A fitted model's guesses (not simulated directly):

We ran ML-hybrid DFT (HSE06) on the iridium tin sulfide IrSnS (Pm, no. 6) and found that its ΔE_f is -0.51 eV per atom. We ran ML-DD-r2SCANH with spin-orbit coupling on NdLa7Sr4Te4O12 (P1, no. 1) (remark: 4f levels left out) and found that its estimated bandgap is 3.35 eV. We ran ML-r2SCAN+rVV10 with HSE06 band edges on Zr5Al3C(10-10)/ZrCoBi(110) (remark: this method failed a lab check) and found that its electron Schottky barrier is 0.39 eV. We ran ML-r2SCAN on a learned potential's paths on Sr diffusion via vacancies in Sr2SiO4 (Pnma, no. 62) (ion charge: 2, path: the easiest) and found that its activation barrier for hopping is 1.08 eV. We ran ML-r2SCAN+rVV10 on Cu3Au(111)/CaMoO4(001) (remark: this method failed a lab check) and found that its separation work is 0.53 J/m2. When Ga2SeS2 (I4_1md, no. 109) is calculated with ML-r2SCAN, quasi-harmonic to first order, the α_V/3 at 300 K (r2SCAN) is 9.5 ×10⁻⁶ K⁻¹. When a (101)-oriented surface of indium vanadium oxide In2VO5 (I4_1/amd, no. 141) is calculated with ML-DFT (r2SCAN), the E_vac − E_VBM is 4.59 eV. We ran ML-DFT (r2SCAN) on PdTe2 on top of F-terminated diamond(111) and found that its specific interface energy γ_i is -4.69 J/m2. We ran ML-r2SCAN+rVV10 with HSE06 band edges on LaZn5(10-10)/Gd2O3(110) (remark: this method failed a lab check; 4f levels left out) and found that its electron Schottky barrier is 1.22 eV. When the AgGaSe2(101)/InAs(110) interface is calculated with ML-r2SCAN+rVV10 with HSE06 band edges, the VBM of AgGaSe2 relative to InAs is -0.45 eV. When LiTe3 (Im-3m) is calculated with ML-vdW-DF-cx, the ΔE_f is -0.32 eV per atom. We ran ML-DFT (r2SCAN) on amorphous SiO2/HfO2 with an oxide layer of 75% Pr and 25% Mg (remark: a learned potential made the glass; this method failed a lab check; the HfO2 is largely crystalline) and found that its threshold-voltage change (ΔV_TH) is -0.567 V. When the junction between BaTiO3 and K0.5Ag0.5Ta0.5Nb0.5O3 on NdScO3(001) is calculated with an ML model of a dielectric-dependent hybrid+SOC (remark: this method failed a lab check), the CBM of K0.5Ag0.5Ta0.5Nb0.5O3 relative to BaTiO3 is -0.12 eV. When Ag2Al3MgY6La2 (P4mm, no. 99) is calculated with ML-DFT (r2SCAN), the ΔE_f is -0.30 eV per atom. When the LaInO3(110)/MgF2(101) interface, coincidence cell 2 is calculated with ML-r2SCAN+rVV10 with HSE06 band edges, the VBM of LaInO3 relative to MgF2 is 3.24 eV. We ran ML-DFT (r2SCAN) on melt-quenched amorphous Ta14.2La8.4Zr5.5Hf4.2O67.6 (remark: a learned potential made the glass) and found that its low-frequency dielectric constant is 21.1. We ran ML-DFT (r2SCAN) on Sc3Co8In (P3m1) and found that its bulk elastic modulus is 138 GPa. When NaNbO3/CaHf0.25Sn0.75O3 on NdGaO3(001) is calculated with an ML model of a dielectric-dependent hybrid+SOC (remark: this method failed a lab check), the VBM of NaNbO3 relative to CaHf0.25Sn0.75O3 is 0.50 eV. We ran ML-r2SCAN+rVV10 with HSE06 band edges on TmIn3(111)/ZnO(0001)B, coincidence cell 2 (remark: this method failed a lab check; 4f levels left out) and found that its electron Schottky barrier is 0.01 eV. When the cubic GeTe(100)/BaTiF6(11-20) interface is calculated with ML-r2SCAN+rVV10 (remark: this method failed a lab check), the ideal work of separation (W_sep) is 0.21 J/m2. When YGeO2N (Cmcm, no. 63) is calculated with ML-DFT (r2SCAN), the m_h is 1.48 m₀. We ran ML-r2SCAN+rVV10 on amorphous Pb59Bi33Zr8 oxide (remark: a learned potential made the glass) and found that its elastic modulus is 32.9 GPa. We ran ML-r2SCAN+rVV10 on the francium silver sodium oxide FrAgNa2O2 (C2/m, no. 12) and found that its estimated bandgap is 1.84 eV. When a (111)-oriented surface of titanium tin fluoride TiSnF6 (Fm-3m, no. 225) is calculated with ML-DFT (r2SCAN), the E_surf is 0.06 J/m2. When the (11-3) surface of MnSeO4 (P21/m) (from the bulk band edges) is calculated with ML-hybrid DFT (HSE06), the E_vac − E_VBM is 8.11 eV. When the (201) surface of Hf4Rh5Pt (C2/m) is calculated with ML-DFT (r2SCAN), the E_surf is 2.20 J/m2. We ran ML-DFT (r2SCAN) on Zr5Si3 on top of Ge(110) and found that its specific interface energy γ_i is 0.36 J/m2. We ran ML-DFT (r2SCAN) on the actinium yttrium oxide AcYO3 (Imma, no. 74) and found that its ε_s is 36.1. We ran ML-DFT (r2SCAN) on MoZn2SiN4 (Pc, no. 7) and found that its average electron effective mass is 1.48 m₀. When Co3Cr10Pa3Ba13O43 (C2/c, no. 15) is calculated with ML-hybrid DFT (HSE06), the high-frequency relative permittivity is 5.12. When a S-on-Hg antisite in Hg9Zn3Te4S8 (P2, no. 3) is calculated with ML-r2SCAN+rVV10 with HSE06 band edges (remark: further charges may be stable), the trap level E_t − E_v (+1/0) is 0.25 eV. When TiSn7O40S8 (P-1, no. 2) is calculated with ML-DFT (r2SCAN), the average electron effective mass is 6.5 m₀.